compound  theory  remark  result
rhombohedral germanium telluride (11-20) with a Ga2AsP(112) [zincblende (110)] overlayer  ML-r²SCAN+rVV10 with HSE06 band edges  -  valence band step from GeTe to Ga2AsP -0.53 eV
zinc telluride (110) with a lithium zinc nitride (110) overlayer  ML-r²SCAN+rVV10 with HSE06 band edges  -  valence band step from ZnTe to LiZnN -0.28 eV
magnesium aluminate (110) with a copper gallium telluride (103) overlayer  ML-r²SCAN+rVV10 with HSE06 band edges  -  valence band step from MgAl2O4 to CuGaTe2 3.78 eV
lanthanum oxyorthosilicate (10-1) with a lithium oxide (111) overlayer  ML-r²SCAN+rVV10 with HSE06 band edges  -  valence band step from La2SiO5 to Li2O 1.00 eV
Pnma Mg2SiO4(100) on F-43m ZnTe(110)  ML-r²SCAN+rVV10 with HSE06 band edges  -  valence band step from ZnTe to Mg2SiO4 -2.25 eV
cadmium diphosphide (100) with a platinum disulfide (0001) overlayer  ML-r²SCAN+rVV10 with HSE06 band edges  -  valence band step from CdP2 to PtS2 -0.32 eV
yttrium platinum antimonide (110) with a potassium chloride (100) overlayer  ML-r²SCAN+rVV10 with HSE06 band edges  -  valence band step from YPtSb to KCl -5.46 eV
calcium fluoride (110) with an aluminum arsenide (110) overlayer  ML-r²SCAN+rVV10 with HSE06 band edges  -  valence band step from CaF2 to AlAs 6.15 eV
I4/mmm Th2N2Te(101) on P21 HfZrO4(001) [ferroelectric hafnia (100)]  ML-r²SCAN+rVV10 with HSE06 band edges  -  valence band step from HfZrO4 to Th2N2Te 3.87 eV
copper indium diselenide (101) with a potassium hexachloroplatinate (110) overlayer, coincidence cell 2  ML-r²SCAN+rVV10 with HSE06 band edges  -  valence band step from CuInSe2 to K2PtCl6 -2.01 eV
tetragonal lead titanate (100) with a strontium metaantimonate (11-20) overlayer  ML-r²SCAN+rVV10 with HSE06 band edges  -  valence band step from PbTiO3 to SrSb2O6 -1.95 eV
barium iodide (001) with a sodium chloride (100) overlayer  ML-r²SCAN+rVV10 with HSE06 band edges  -  valence band step from BaI2 to NaCl -2.12 eV
cubic cadmium selenide (110) with a Mg3NF3(100) overlayer  ML-r²SCAN+rVV10 with HSE06 band edges  -  valence band step from CdSe to Mg3NF3 -1.16 eV
tungsten diselenide (0001) with a lutetium phosphate (110) overlayer  ML-r²SCAN+rVV10 with HSE06 band edges  -  valence band step from WSe2 to LuPO4 -3.99 eV
Pm-3m SrTiO3(100) on Fd-3m Ge(111)  ML-r²SCAN+rVV10 with HSE06 band edges  -  valence band step from Ge to SrTiO3 -2.92 eV
zinc oxide (11-20) with a cesium tellurium chloride (100) overlayer, coincidence cell 3  ML-r²SCAN+rVV10 with HSE06 band edges  -  valence band step from ZnO to Cs2TeCl6 -0.15 eV
cesium lead fluoride (110) with a potassium niobate (010) overlayer, coincidence cell 2  ML-r²SCAN+rVV10 with HSE06 band edges  -  valence band step from CsPbF3 to KNbO3 -1.84 eV
P63mc CuI(0001)A on Fm-3m BaTe(100)  ML-r²SCAN+rVV10 with HSE06 band edges  -  valence band step from BaTe to CuI 0.25 eV
P-4m2 InGaAs2(100) [zincblende (110)] on Pnma LaYO3(110)  ML-r²SCAN+rVV10 with HSE06 band edges  -  valence band step from LaYO3 to InGaAs2 2.54 eV
cubic lanthanum aluminate (100) with a Ge4As2Te7(0001) overlayer  ML-r²SCAN+rVV10 with HSE06 band edges  -  valence band step from LaAlO3 to Ge4As2Te7 2.14 eV
titanium dioxide (110) [P42/mnm] with a CaPtO3(010) overlayer  ML-r²SCAN+rVV10 with HSE06 band edges  -  valence band step from TiO2 to CaPtO3 1.27 eV
bismuth silicon oxide (110) with an AlInP2(100) [zincblende (110)] overlayer  ML-r²SCAN+rVV10 with HSE06 band edges  -  valence band step from Bi12SiO20 to AlInP2 1.29 eV
silver aluminum sulfide (101) with a nickel oxide (100) overlayer  ML-r²SCAN+rVV10 with HSE06 band edges  -  valence band step from AgAlS2 to NiO -0.44 eV
strontium chloride (111) with a gadolinium tantalate (001) overlayer  ML-r²SCAN+rVV10 with HSE06 band edges  4f levels left out  valence band step from SrCl2 to GdTaO4 -0.39 eV
AgYTe2(100) with a zinc metasilicate (110) overlayer  ML-r²SCAN+rVV10 with HSE06 band edges  -  valence band step from AgYTe2 to ZnSiO3 -3.55 eV
samarium oxysulfide (01-11) with an orthorhombic calcium stannate (001) overlayer  ML-r²SCAN+rVV10 with HSE06 band edges  4f levels left out  valence band step from Sm2O2S to CaSnO3 -1.74 eV
RbPrSe2(10-11) with a rhombohedral alumina(0001) overlayer, coincidence cell 2  ML-r²SCAN+rVV10 with HSE06 band edges  4f levels left out  valence band step from RbPrSe2 to Al2O3 -2.17 eV
Si3Ge(112) [diamond structure (110)] with an iron trigallide (001) overlayer  ML-r²SCAN+rVV10 with HSE06 band edges  -  valence band step from Si3Ge to FeGa3 -0.26 eV
antimony trisulfide (100) with a boron arsenide (100) overlayer  ML-r²SCAN+rVV10 with HSE06 band edges  -  valence band step from Sb2S3 to BAs 0.93 eV
R-3m KPrTe2(10-14) on I41/amd NbBO4(110), fit 2  ML-r²SCAN+rVV10 with HSE06 band edges  4f levels left out  valence band step from NbBO4 to KPrTe2 3.82 eV
distrontium silicide (001) with a lanthanum nitride (100) overlayer  ML-r²SCAN+rVV10 with HSE06 band edges  -  valence band step from Sr2Si to LaN -0.98 eV
LaCuO2(01-12) with an Y3TaO7(110) overlayer  ML-r²SCAN+rVV10 with HSE06 band edges  -  valence band step from LaCuO2 to Y3TaO7 -1.26 eV